ML-r2SCAN with HSE06 band edges predicts that Li on Sr's site in SrTeO4 [Pbcn] (in the growth that favours it most) (remark: further charges may be stable) has a formation energy E_f of the defect with charge -1 for a Fermi level at the top of the valence band of 4.02 eV.

ML-r2SCAN+rVV10 with HSE06 band edges predicts that nitrogen on the tellurium site in Bi1 Sb3 Te6 [No. 8] (growth conditions giving the lowest defect formation energy) (remark: further charges may be stable) has a formation energy E_f of the defect with charge -1 for a Fermi level at the top of the valence band of 3.09 eV.

ML-r2SCAN+rVV10 with HSE06 band edges gives a hydrogen interstitial in Cu1 P2 Se1 [No. 61] (growth conditions giving the lowest defect formation energy) (remark: further charges may be stable) a formation energy E_f of the defect with charge -1 for a Fermi level at the top of the valence band of 2.28 eV.

ML-r2SCAN+rVV10 with HSE06 band edges gives oxygen on the arsenic site in As4 Ga1 In3 [No. 215] (growth conditions giving the lowest defect formation energy) (remark: further charges may be stable) a formation energy E_f of the defect with charge -1 for a Fermi level at the top of the valence band of 2.86 eV.

ML-r2SCAN with HSE06 band edges predicts that S on As's site in Ti2RhIrAs2 [Pm] (in the growth that favours it most) (remark: further charges may be stable) has a formation energy E_f of the defect with charge -1 for a Fermi level at the top of the valence band of 4.06 eV.

ML-r2SCAN with HSE06 band edges predicts that Cu on Th's site in Ca2ThSi8O20 [I422] (in the growth that favours it most) (remark: further charges may be stable) has a formation energy E_f of the defect with charge -1 for a Fermi level at the top of the valence band of 6.31 eV.

ML-r2SCAN+rVV10 with HSE06 band edges gives a vacant strontium site in Se1 Sr1 [No. 225] (growth conditions giving the lowest defect formation energy) (remark: further charges may be stable) a formation energy E_f of the defect with charge -1 for a Fermi level at the top of the valence band of 3.36 eV.

ML-r2SCAN with HSE06 band edges predicts that molybdenum on the thorium site in Cs4 Mo4 O16 Th1 [No. 15] (growth conditions giving the lowest defect formation energy) (remark: further charges may be stable) has a formation energy E_f of the defect with charge -1 for a Fermi level at the top of the valence band of 5.29 eV.

ML-r2SCAN with HSE06 band edges predicts that manganese on the zinc site in Mg1 S3 Zn2 [No. 44] (growth conditions giving the lowest defect formation energy) (remark: further charges may be stable) has a formation energy E_f of the defect with charge -1 for a Fermi level at the top of the valence band of 4.12 eV.

ML-r2SCAN+rVV10 with HSE06 band edges gives a hydrogen interstitial in La2 Mg1 Te5 Zn1 [No. 36] (growth conditions giving the lowest defect formation energy) (remark: further charges may be stable) a formation energy E_f of the defect with charge -1 for a Fermi level at the top of the valence band of 2.53 eV.

ML-r2SCAN+rVV10 with HSE06 band edges gives iron on the hafnium site in As1 Fe1 Hf1 Li1 [No. 216] (growth conditions giving the lowest defect formation energy) (remark: further charges may be stable) a formation energy E_f of the defect with charge -1 for a Fermi level at the top of the valence band of 2.85 eV.

ML-r2SCAN+rVV10 with HSE06 band edges gives nickel on the silicon site in Ba1 Ge1 S4 Si1 [No. 11] (growth conditions giving the lowest defect formation energy) (remark: further charges may be stable) a formation energy E_f of the defect with charge -1 for a Fermi level at the top of the valence band of 2.97 eV.

ML-r2SCAN with HSE06 band edges predicts that a hydrogen interstitial in Ge1 Li4 O4 [No. 63] (growth conditions giving the lowest defect formation energy) (remark: further charges may be stable) has a formation energy E_f of the defect with charge -1 for a Fermi level at the top of the valence band of 6.97 eV.

ML-r2SCAN+rVV10 with HSE06 band edges predicts that manganese on the terbium site in Cs1 Se3 Tb1 Zn1 [No. 63] (growth conditions giving the lowest defect formation energy) (remark: further charges may be stable) has a formation energy E_f of the defect with charge -1 for a Fermi level at the top of the valence band of 1.56 eV.

ML-r2SCAN+rVV10 with HSE06 band edges predicts that aluminum on the tin site in Ag2 S1 Se2 Sn1 [No. 36] (growth conditions giving the lowest defect formation energy) (remark: further charges may be stable) has a formation energy E_f of the defect with charge -1 for a Fermi level at the top of the valence band of 0.95 eV.

ML-r2SCAN with HSE06 band edges predicts that phosphorus on the oxygen site in Ca6 O8 Zr1 [No. 225] (growth conditions giving the lowest defect formation energy) (remark: further charges may be stable) has a formation energy E_f of the defect with charge -1 for a Fermi level at the top of the valence band of 6.32 eV.